# Properties predicted by machine learning for known or invented materials

Task: estimate the ML-HSE06 hybrid DFT result for SrNiPb₂Ge (space group No. 107).
Answer: predicted VBM–CBM gap 0.00 eV

Q: What does ML-HSE06 hybrid DFT give for strontium nitride fluoride(0001) surface (space group No. 166) (from the bulk band edges)?
A: The E_vac − E_VBM is 3.77 eV.

Q: What does ML-r2SCAN meta-GGA give for YSbO₄ (space group No. 60)?
A: The isotopically pure average lattice thermal conductivity at 300 K (r2SCAN, BTE) is 6.8 W m-1 K-1.

Q: What does ML-r²SCAN+rVV10 give for glassy Ge₄₅Sb₂₂Te₃₃ (remark: a learned potential made the glass)?
A: The density is 5.63 g/cm3.

Q: What does ML-r2SCAN meta-GGA give for BaSr₂SnS₄(201̄) surface (space group No. 8)?
A: The E_vac − E_VBM is 4.19 eV.

Task: estimate the ML-r²SCAN+rVV10 result for Se₁₅H₆ClNO₃ (space group No. 2).
Answer: effective mass of electrons 1.93 m_e

Task: estimate the ML-r²SCAN+rVV10 result for Si₂Sb₂Se₇ (space group No. 59).
Answer: E_form -0.35 eV/atom

Task: estimate the ML-r2SCAN meta-GGA result for LaSi₈Ni₂Pd₂₆Pt (space group No. 107).
Answer: modulus of rigidity (G) 53 GPa

Q: What does ML-r²SCAN+rVV10 give for HgBeS₂(100) surface (space group No. 33)?
A: The E_surf is 0.51 J/m².

Task: estimate the ML-r2SCAN meta-GGA result for B and Ir on each other's sites in UIr2B2 (space group Fddd) (charge: 0).
Answer: formation energy of a close antisite pair 2.47 eV

Task: estimate the ML-r2SCAN meta-GGA result for monocalcium silicate (space group No. 2).
Answer: average linear thermal expansion coefficient at 300 K 8.9 ×10⁻⁶ K⁻¹

Task: estimate the ML-HSE06+SOC result for the MgS₀.₂₅Te₀.₇₅/InAs₀.₄₃₇₅P₀.₅₆₂₅ heterojunction, strained to GaAs (001) (remark: this method failed a lab check).
Answer: valence band step from InAs₀.₄₃₇₅P₀.₅₆₂₅ to MgS₀.₂₅Te₀.₇₅ -0.33 eV

Task: estimate the ML-r2SCAN meta-GGA result for Mg4Cd4SnSe6S2O2 (space group R3).
Answer: predicted VBM–CBM gap 1.31 eV

Q: What does ML-HSE06 hybrid DFT give for Li₃SiS (space group No. 166)?
A: The optical permittivity ε_opt is 5.94.

Task: estimate the ML-r2SCAN meta-GGA result for the crystalline Nb₃WC₄/amorphous Al₂O₃ interface, with 4.5 interfacial O atoms per nm² (remark: a learned potential made the glass).
Answer: unrelaxed work of adhesion 2.15 J/m²

Task: estimate the ML-r²SCAN with hybrid band edges result for the amorphous Mg₀.₇Ta₀.₃O₁.₄₅/GaP insulator-semiconductor interface (remark: a learned potential made the glass; this method failed a lab check).
Answer: conduction band offset (CBO, Mg₀.₇Ta₀.₃O₁.₄₅ relative to GaP) 1.38 eV